Estimates for ideal, clean interfaces

surrogate r²SCAN+rVV10 gives the trigonal SrZn2P2(0001)/orthorhombic CaH2(001) interface an ideal work of separation of 1 J m-2. surrogate r²SCAN+rVV10 gives the rhombohedral HgIn(11-20)/B2 PrMg(100) interface an ideal work of separation of 2.2 J m-2.